Surrogate-model predictions

- Ir₂P (111) (Fm3̄m) grown on BaSe (100) (Fm3̄m): ML-r2SCAN+rVV10 (remark: this method failed a lab check: work of separation) separation work 1.2 J/m2
- Tc (0001) (P6₃/mmc) grown on ZnCl₂ (110) (Pna2₁): ML-r2SCAN+rVV10 (remark: this method failed a lab check: work of separation) separation work 1 J/m2
- Hf (0001)/HfSiO₄ (101) interface: ML-r2SCAN+rVV10 (remark: this method failed a lab check: a work of adhesion's change between two substrates) ideal work of separation (W_sep) 2 J/m2
- I4/mmm TiAl3(112) on Pm-3m HfIr3(100): ML-r2SCAN+rVV10 separation work 5.5 J/m2
- Ru₄Si₃ (001) (Pnma) grown on Rb₂PtC₂ (101̄0) (P3̄m1): ML-r2SCAN+rVV10 (remark: this method failed a lab check: work of separation) separation work 0.6 J/m2
- HfRu (110) (Pm3̄m) grown on SnTe (111) (Fm3̄m): ML-r2SCAN+rVV10 (remark: this method failed a lab check: work of separation) separation work 2 J/m2
- TaRu (111) (P4/mmm) grown on Sr₄P₂O (101) (I4/mmm): ML-r2SCAN+rVV10 (remark: this method failed a lab check: work of separation) separation work 1.9 J/m2
- Fm-3m SrF2(111) on Pnnm InS(010): ML-r2SCAN+rVV10 separation work 0.3 J/m2